Machine-learning estimates, not calculations

{"compound": "LuPd(100) (Pm-3m) on top of Cu2GeTe3(010) (Imm2)", "method": "estimated r2SCAN+rVV10", "ideal work of separation [J/m2]": 2.27}
{"compound": "Fd-3m Ge(111) on I4/mmm La2O2Te(101)", "method": "estimated r2SCAN+rVV10", "ideal work of separation [J/m2]": 0.68}
{"compound": "YPt3(100) (Pm-3m) on top of PbTiO3(100) (P4mm)", "method": "estimated r2SCAN+rVV10", "remark": "this method failed a lab check: work of separation", "ideal work of separation [J/m2]": 2.83}
{"compound": "CaPtO3(110) (Cmcm) on top of ZrO2(100) (Pca21)", "method": "estimated r2SCAN+rVV10", "ideal work of separation [J/m2]": 2.15}